AuMnPtZn [I-4m2, #119] / ML-r2SCAN meta-GGA / saturation magnetisation μ_0M_s 0.196 T